Output of a DFT surrogate for known or invented materials (not calculations).

an ML model of a dielectric-dependent hybrid + spin-orbit coupling run on β-Ga₀.₅Al₁.₅O₃/β-Al₁.₂₅In₀.₅Ga₀.₂₅O₃ heterojunction on a (001) β-Ga₂O₃ substrate (remark: this method failed a lab check) finished: conduction band offset (β-Al₁.₂₅In₀.₅Ga₀.₂₅O₃ relative to β-Al₁.₅Ga₀.₅O₃) = -0.8 eV
an ML model of a dielectric-dependent hybrid + spin-orbit coupling run on β-Al₁.₂₅In₀.₅Ga₀.₂₅O₃/β-Al₀.₇₅In₀.₅Ga₀.₇₅O₃ heterojunction on a (010) β-Al₀.₅In₀.₅GaO₃ substrate (remark: this method failed a lab check) finished: conduction band offset (β-Al₀.₇₅In₀.₅Ga₀.₇₅O₃ relative to β-Al₁.₂₅In₀.₅Ga₀.₂₅O₃) = -0.4 eV
an ML model of a dielectric-dependent hybrid + spin-orbit coupling run on β-Al0.5In0.25Ga1.25O3/β-Al0.5In0.5GaO3 on β-Al0.25Ga1.75O3(010) (remark: this method failed a lab check) finished: conduction band offset (β-Al₀.₅In₀.₅GaO₃ relative to β-Al₀.₅In₀.₂₅Ga₁.₂₅O₃) = -0.4 eV
an ML model of a dielectric-dependent hybrid + spin-orbit coupling run on La0.5Y0.5Sc0.25In0.75O3/La0.5Bi0.5In0.5Y0.5O3 on SrTiO3(001) (remark: this method failed a lab check) finished: conduction band offset (La₀.₅Bi₀.₅In₀.₅Y₀.₅O₃ relative to La₀.₅Y₀.₅Sc₀.₂₅In₀.₇₅O₃) = -0.8 eV